Machine-learning estimates, not calculations

ML-estimated HSE06 gives the Ca-I pair (Ca_{Ga}–I_{O}) in beta-gallium oxide (C2/m, No. 12) (remark: shallow levels aren't counted) a trap level Et − Ev (2+/4+) of 0.74 eV.

ML-HSE06 gives the O-Fe pair (O_{N}–Fe_{i}) in wurtzite aluminum nitride (P6_3mc, No. 186) (remark: shallow levels aren't counted) a trap level Et − Ev (2+/3+) of 0.39 eV.

ML-estimated HSE06 predicts that the As-C pair (As_{O}–C_{O}) in sinoite (disilicon dinitride oxide) (remark: shallow levels aren't counted) has a trap level Et − Ev (1+/2+) of 0.57 eV.

estimated HSE06 gives the Ga-Mo pair (Ga_{Mo}–Mo_{S}) in 2H-molybdenum disulfide (remark: shallow levels aren't counted) a trap level Et − Ev (2−/1−) of 1.11 eV.

surrogate HSE06 predicts that Be on Zr's site next to Sc on Hf's site in HfZrO4 (Pc) (an ordered alloy) (remark: shallow levels aren't counted) has a trap level Et − Ev (0/1+) of 0.9 eV.

estimated HSE06 gives O on Ti's site next to interstitial Cl in rutile TiO2 (P42/mnm) (remark: shallow levels aren't counted) a trap level Et − Ev (0/1+) of 1.89 eV.

ML-HSE06 predicts that the Y-K pair (Y_{La}–K_{i}) in rhombohedral lanthanum aluminate (remark: shallow levels aren't counted) has a trap level Et − Ev (1+/2+) of 0.06 eV.

ML-estimated HSE06 gives Fe on In's site next to Mg on Ga's site in CuAu-I ordered InGaAs2 (P-4m2) (an ordered alloy) (remark: shallow levels aren't counted) a trap level Et − Ev (1−/0) of 0.15 eV.